{"formula": "Zr3IrSi3", "sg": "Cmcm, #63", "xc": "ML-r2SCAN", "ρ·λ [×10⁻¹⁶ Ω m²]": 21.9}